Approximate values: calculated results with some random noise added.

Q: What is the approximate HSE06 hybrid DFT [1 0 1] migration barrier for cobalt diffusing interstitially in monoclinic zirconium(IV) oxide (#14, 2+ charge state, unpaired electrons: 1) (remark: If the spin changes on the way, to 3 unpaired electrons, the barrier in r2SCAN could be as low as 2.90 eV; If the spin changes on the way, to 3 unpaired electrons, the barrier in HSE06 could be as low as 2.59 eV)? A: about 3.28 eV.
For the point defect Cu_Zn in B4 zinc monoxide (remark: at or just beyond a band edge in HSE06), the acceptor level (0/-) above Ev expected from approximate PBE0 is 3.18 eV.
This section concerns the (C_Al–Mg_Al) defect complex in alpha-aluminum(III) oxide, whose binding energy (energy cost of separating the pair) for C_Al (q = +2) + Mg_Al (q = 0) → (C_Al-Mg_Al) (q = +2) in approximate r2SCAN meta-GGA is about 1.1 eV.
Entry for the Sb-for-Si substitution at plane 1, site 1 (4-fold coordinated by Si) in a-Ni0.50Si0.50-on-Si contact sample 3: approximate r2SCAN (Ansatz, on VASP's structure, k points: 4, spin orbit: False) shift in the Schottky barrier for electrons = -0.24 eV.
The binding energy (energy cost of separating the pair) for Mo_In (q = +3) + Zr_In (q = +1) → (Mo_In-Zr_In) (q = +4) for the (Mo_In–Zr_In) defect complex in bixbyite diindium trioxide, according to approximate r2SCAN meta-GGA, is -0.85 eV.
In the case of iron diffusing interstitially in ordered zinc blende Si0.5Ge0.5 (#216, neutral charge state, unpaired electrons: 2) (remark: The search reached its limit of time before it had tried every likely hop, so a lower path is likelier than usual), the migration barrier for 3D diffusion from approximate HSE06 hybrid DFT is 0.77 eV.
What does approximate r2SCAN+rVV10 with HSE06 band edges give for the valence band offset Ev(film) − Ev(substrate) of a TlAlF4(001) (P4/mmm)/HfO2(100) (Pca21) stack? about 2.08 eV.
For Si(100) covered by Er5Si3, with segregated Sr (remark: this method failed its lab check; 4f levels left out), we find the approximate r2SCAN with HSE06 band edges EF − Ev at the interface to be 0.6 eV.
This section concerns a vertical BiOCl/Mg(OH)2 heterostructure of monolayers (remark: unreliable, as it has next to no gap; this method failed a lab check: barrier for holes), whose valence band offset Ev(bottom layer) − Ev(top layer) in approximate r2SCAN+rVV10 with HSE06 band edges is about 2.8 eV.
We report the approximate r2SCAN+rVV10 unrelaxed work of separation W_sep for a Bi(01-12) contact to single-layer PtSe2 as about 0.6 J/m2.
